* Al3La/HfO2 stack, with 2 O/nm² at the interface: ML-DFT (r2SCAN) (remark: a learned potential made the glass; this method failed a lab check) effective work function (EWF) 3.5 eV
* orthorhombic InAl2Sb3 in Imm2, #44, neutral vacancy on the In sublattice, indium-rich environment: ML-r2SCAN+rVV10 formation energy E_f 2.9 eV
* non-crystalline Al35.6Hf2.4Y1.6O60.5: ML-r2SCAN with HSE06's shift (remark: a learned potential made the glass; this method failed a lab check) predicted optical band gap E_g from the Tauc plot 5.9 eV
* cubic Co3MnS4 in P-43m, #215: ML-hybrid DFT (HSE06) predicted E_g 2.0 eV
* KNbO3/BaTi0.25Ge0.75O3 on AgTaO3(001): an ML model of a dielectric-dependent hybrid with spin–orbit coupling (remark: this method failed a lab check) hole barrier from KNbO3 into BaTi0.25Ge0.75O3 -0.2 eV
* Cd2GeAs4(001) [Pnma] deposited on SnO2(110) [P4_2/mnm]: ML-r2SCAN+rVV10 with HSE06 band edges hole barrier from Cd2GeAs4 into SnO2 3.0 eV
* amorphous Si69Hf22Na9 oxynitride with 18% N: ML-r2SCAN+rVV10 (remark: a learned potential made the glass) dens. 4.0 g/cc
* junction between In0.9375Al0.0625As0.375P0.625 and GaP (substrate: Al0.3125Ga0.6875Sb(001)): ML-HSE06 with spin–orbit coupling (remark: this method failed a lab check) electron barrier from In0.9375Al0.0625As0.375P0.625 into GaP 0.0 eV
* cubic YAg (110) in Pm-3m, #221: ML-RPBE S adsorption energy (RPBE) -2.9 eV
* monoclinic Li2ScNpTe4 in P2/m, #10: ML-hybrid DFT (HSE06) predicted E_g 1.0 eV
* MgPt3S7 in R-3, temperature: 300: ML-DFT (r2SCAN) average lattice thermal conductivity κ_L at 300 K without isotope scattering (Boltzmann transport equation, r2SCAN) 27 W/m·K
* tetragonal Rb8Na in I4/mmm, #139: ML-r2SCAN+rVV10 predicted E_g 0.0 eV
* non-crystalline Al21Sr6.5Si5.3Nb5.3O61.9: an ML model of a learned potential dens. 3.4 g/cc
* ZrF in Cmcm, (010) surface: ML-r2SCAN+rVV10 E_vac − E_F 3.2 eV
* tetragonal La2BeO4 in I-42d, #122: ML-DFT (r2SCAN) hole effective mass 2.7 m₀
* Li4SiMo3S9 in Ama2: ML-hybrid DFT (HSE06) predicted E_g 2.0 eV
* orthorhombic BiTaO4 in Cmmm, #65, temperature: 300: ML-DFT (r2SCAN) average lattice thermal conductivity κ_L at 300 K without isotope scattering (Boltzmann transport equation, r2SCAN) 5 W/m·K
* NiSi2(111)–monolayer BiOBr interface: ML-r2SCAN+rVV10 unrelaxed work of adhesion 0.3 J/m2
* non-crystalline Si26.5Y7.2Al4.2O45.9N16.1: an ML model of a learned potential dens. 3.1 g/cc
* amorphous Al1O0.33N0.78 on 4H-SiC: ML-r2SCAN with hybrid band edges (remark: a learned potential made the glass; this method failed a lab check) electron barrier from 4H-SiC into Al1O0.33N0.78 0.3 eV
* Pa2Re3SbO18 in P-1: ML-r2SCAN+rVV10 E_f -2.3 eV/atom
* non-crystalline germanium-tellurium-sulfur (41 at.% Ge, 8 at.% Te and 51 at.% S): ML-r2SCAN+rVV10 (remark: a learned potential made the glass) dens. 3.5 g/cc
* monoclinic Ac2CrMoO6 in P2_1/c, #14: ML-r2SCAN+U hole effective mass 3.2 m₀
* cubic Ca3Y2Si3O12 in Ia-3d, #230, Zr at the Y position: ML-r2SCAN with HSE06 band edges (remark: further charges may be stable) E(1+/0) - E_VBM 5.2 eV